Surrogate-model predictions

At the estimated HSE06 level, Ga on the O site beside an Al atom occupying a La site in hexagonal La2O3 (remark: shallow levels aren't counted) shows a transition level below conduction band (-2/-3) of 0.59 eV.

According to ML-HSE06, a nearest-neighbor pair of substitutional W on the Ga sublattice and Cl at a N site in wurtzite GaN (remark: shallow levels aren't counted) has a depth of the +5/+4 level below the CBM of 2.72 eV.

According to ML-estimated HSE06, Ca on La's site next to interstitial C in rhombohedral LaAlO3 (remark: shallow levels aren't counted) has a E(+3/0) − E_VBM of 2.59 eV.

According to ML-estimated r2SCAN, interstitial Ta in charge state +3 in ZrO2 (monoclinic) has a kinetic barrier to long-range diffusion of 2.45 eV.

At the estimated HSE06 level, the 1NN complex of a single Na interstitial with Co at an interstitial site in Si-I shows a binding energy (positive if they attract) (Co_i(0) + Na_i(+1) + e⁻ → Co_i–Na_i(0)) of 0.23 eV.

At the ML-estimated HSE06 level, a complex of a bismuth atom occupying a germanium site and chlorine at a germanium site in diamond-cubic Ge (Fd-3m) (remark: shallow levels aren't counted) shows a transition level above valence band (+2/+1) of 0.34 eV.

At the ML-estimated HSE06 level, a complex of Ga substituting for Si and Sc at a Ge site in SiGe, ordered as zinc blende (the real alloy is random) shows an energy gain upon Ga_Si(-1) + Sc_Ge(-1) + h⁺ → Ga_Si–Sc_Ge(-1) of -0.03 eV.

According to ML-predicted HSE06, a complex of Fe at an Al site and La in place of one Al atom in α-Al2O3 (R-3c) has a binding energy (positive if they attract) (Fe_Al(-1) + La_Al(0) → Fe_Al–La_Al(-1)) of 0.27 eV.

At the ML-predicted HSE06 level, interstitial N beside interstitial Cu in monoclinic HfO2 (remark: shallow levels aren't counted) shows an energy of the +3/+2 transition above the valence band top of 1.9 eV.

According to ML-predicted HSE06, substitutional N on the C site immediately neighbouring one Cl atom in an interstitial position in diamond has a binding energy (attraction positive) for N_C(0) + Cl_i(-1) → N_C–Cl_i(-1) of 2.95 eV.

According to ML-predicted HSE06, indium substituting for tin next to substitutional strontium on the tin sublattice in rutile SnO2 (P42/mnm) (remark: shallow levels aren't counted) has a thermodynamic -2/-3 level above the valence band of 1.94 eV.

According to ML-estimated r2SCAN, vacancy-mediated Mn_Si (V_Si partner) carrying total charge +1 in SiC (4H) has an energy barrier for diffusion (excluding formation) of 5.49 eV.